orthorhombic Nb2O9P2 (Cmce) / ML-r2SCAN / vibrational Helmholtz free energy at 298 K 67 meV/atom